# Properties predicted by machine learning for real and hypothetical materials (not calculations)

Calculations on Fe2Si3Ni5Pd6Pt10 (P4mm) with ML-r²SCAN yield an unscreened plasma frequency of 4.2 eV. Calculations on Ba4SiN4 (P21/c) with ML-HSE06 yield a high-frequency dielectric constant ε∞ of 5.9. Calculations on orthorhombic palladium chloride (Pma2) with ML-HSE06 yield an estimated Eg of 2.3 eV. Calculations on the ZnSe(110)/CoSi2 interface with ML-r²SCAN yield an interface energy per unit area of 1.7 J/m2.